Estimates, from a fitted model

# ML-estimated Debye temperature [K]; ML-estimated melting temperature T_m [kelvins]; ML-estimated average volume per atom [Å³]
HfTaNbN3 | 537 2800 11.00
TaLiS2 | 374 1800 15.42
C12Co8La21P7 | 272 1600 21.0
Cu9Mn3La2N7 | 341 1400 12.58
F2 | 157 78 15.15
MgNdO2 | 486 2300 12.90
HfInCo2 | 336 1800 14.99
SmSn2Au2 | 176 1300 22.9